Neural-network predictions for real and hypothetical materials (not simulated directly)

According to ML-r2SCAN, Au2NiIr3Si4 in P-4m2 has a 66 component of the elastic stiffness tensor in Voigt notation of 81.5 GPa.
At the ML-r2SCAN+rVV10 level, SnSi3Te4 in Pmmm shows a 66 component of the elastic stiffness tensor in Voigt notation of 45.2 GPa.
According to ML-r2SCAN, AsLa8In2 in C2/m has a 66 component of the elastic stiffness tensor in Voigt notation of 19.3 GPa.
At the ML-r2SCAN level, CaMg2CuGa in I4mm shows a 66 component of the elastic stiffness tensor in Voigt notation of 31.2 GPa.